{"compound": "Pd2Y5", "space_group": "C2/c", "system": "single Pd ↔ Y site swap, charge: 0", "method": "ML-r2SCAN", "energy to exchange two nearby atoms [eV]": 2.5}
{"compound": "CoAl(110) in contact with CaTiO3(100) (orthorhombic perovskite structure)", "method": "ML-r²SCAN+rVV10", "remark": "this method failed a lab check", "work of separation [J/m²]": 1.3}
{"compound": "CsGa(SeO4)2", "space_group": "P-3", "system": "(2-1-12) surface, from the bulk band edges", "method": "ML-r2SCAN", "ionization energy [eV]": 8.5}
{"compound": "CeTlN", "space_group": "P4/nmm", "method": "ML-r²SCAN, quasi-harmonic to first order", "mean linear thermal expansion at 300 K by r2SCAN [10⁻⁶/K]": 17}
{"compound": "Zn3Sc3C", "space_group": "Fd-3m", "method": "ML-r2SCAN", "phonon-limited resistivity at 300 K [μΩ cm]": 123}
{"compound": "perovskite neodymium gallium oxide", "method": "ML-r2SCAN", "remark": "without LO-TO splitting", "top optical phonon [cm-1]": 691}
{"compound": "Ge2SeS", "space_group": "Pmc21", "system": "single S ↔ Se site swap, charge: 0", "method": "ML-r²SCAN+rVV10", "energy to exchange two nearby atoms [eV]": -0.1}
{"compound": "amorphous Zr56Nb44", "method": "ML-r2SCAN", "remark": "a learned potential made the glass", "density [g/cm³]": 7.2}
{"compound": "distrontium titanate", "space_group": "I4/mmm", "method": "ML-r2SCAN", "mean linear thermal expansion at 300 K [ppm/K]": 11}
{"compound": "PdSnCu3Ga11", "space_group": "I4mm", "method": "ML-r2SCAN", "plasma frequency [eV]": 6.3}
{"compound": "spinel trihafnium tetranitride", "system": "hafnium vacancy (V_{Hf})", "method": "ML-HSE06", "remark": "further charges may be stable", "transition level above valence band (0/-1) [eV]": 0.9}
{"compound": "LaYO3(100)/SrZnO2(101) heterojunction", "method": "ML-r²SCAN+rVV10 with HSE06 band edges", "valence offset (film less substrate) [eV]": -0.3}
{"compound": "SnCu3In3AlCa2", "space_group": "P-4", "method": "ML-r2SCAN", "plasma frequency [eV]": 5.4}
{"compound": "InFrTe2", "space_group": "R-3m", "system": "temperature: 300", "method": "ML-r²SCAN+rVV10", "mean lattice thermal conductivity with one isotope of each element at 300 K by the Boltzmann equation in r2SCAN [W/(m K)]": 0.8}
{"compound": "W6H6N4S4", "space_group": "C2/c", "method": "ML-r²SCAN+rVV10", "mean electron mass [m_e]": 1.1}
{"compound": "monolayer SnO on Pd(110)", "method": "ML-r²SCAN+rVV10 with HSE06 band edges", "remark": "this method failed a lab check", "electron barrier [eV]": 2.2}